Surrogate-model predictions

{"formula": "Ti3AlC2(0001)/CdTe(110) junction", "xc": "ML-estimated r²SCAN+rVV10", "remark": "this method failed a lab check: work of separation", "work of separation [J m-2]": 2.22}
{"formula": "cubic GeTe(111)/SrCuAs(10-12) junction", "xc": "ML-estimated r²SCAN+rVV10", "work of separation [J m-2]": 0.87}
{"formula": "cubic La(111)/Cr5B3(112) junction", "xc": "ML-estimated r²SCAN+rVV10", "work of separation [J m-2]": 3.56}
{"formula": "Fm-3m NiSi2(111) on R-3m AgInO2(01-12)", "xc": "ML-estimated r²SCAN+rVV10", "remark": "this method failed a lab check: work of separation", "work of separation [J m-2]": 1.56}
{"formula": "Pt3Si(110)/TiAl(101) junction", "xc": "ML-estimated r²SCAN+rVV10", "work of separation [J m-2]": 4.59}
{"formula": "Ce(111)/wurtzite-structured BeO(10−10)", "xc": "ML-estimated r²SCAN+rVV10", "remark": "this method failed a lab check: a work of adhesion's change between two substrates", "work of separation [J m-2]": 1.01}
{"formula": "PtCoO2(0001)/SrCN2(01-12) junction", "xc": "ML-estimated r²SCAN+rVV10", "remark": "this method failed a lab check: work of separation", "work of separation [J m-2]": 1.9}
{"formula": "Rh2P(110)/Ba2ZnN2(001) junction", "xc": "ML-estimated r²SCAN+rVV10", "remark": "this method failed a lab check: work of separation", "work of separation [J m-2]": 1.26}
{"formula": "F-43m ZnS(100) on P2/c ScTaO4(110)", "xc": "ML-estimated r²SCAN+rVV10", "work of separation [J m-2]": 0.78}
{"formula": "YCu5(0001)/AlPO4(0001) junction", "xc": "ML-estimated r²SCAN+rVV10", "remark": "this method failed a lab check: work of separation", "work of separation [J m-2]": 1.99}
{"formula": "Na3PaF8(110)/GaP(110) junction", "xc": "ML-estimated r²SCAN+rVV10", "work of separation [J m-2]": 0.4}
{"formula": "SrZn2P2(10-11)/LaCuOS(001) junction", "xc": "ML-estimated r²SCAN+rVV10", "work of separation [J m-2]": 1.57}
{"formula": "Pt(110)/Ti3AlN(110) junction", "xc": "ML-estimated r²SCAN+rVV10", "work of separation [J m-2]": 7.53}
{"formula": "RbLaSe2(11-20)/InSb(110) junction", "xc": "ML-estimated r²SCAN+rVV10", "work of separation [J m-2]": 0.83}
{"formula": "NiAl(110)/wolframite-structured InTaO4(010)", "xc": "ML-estimated r²SCAN+rVV10", "remark": "this method failed a lab check: a work of adhesion's change between two substrates", "work of separation [J m-2]": 1.86}
{"formula": "Fe(110)/Cu2GeTe3(010) junction", "xc": "ML-estimated r²SCAN+rVV10", "work of separation [J m-2]": 1.84}